Properties predicted by machine learning (not first-principles results):

We ran ML-DFT (r2SCAN) on tetragonal Ni3Ti2Nb (space group P-421m) and found that its tensile modulus is 142 GPa.
We ran ML-DFT (r2SCAN) on ZnAlGe2 (space group P21/m) and found that its tensile modulus is 93 GPa.
We ran ML-DFT (r2SCAN) on orthorhombic Cd2HgPt3 (space group Cmmm) and found that its tensile modulus is 129 GPa.
We ran ML-DFT (r2SCAN) on trigonal NaMnSe2O8 (space group P-3) and found that its tensile modulus is 48.3 GPa.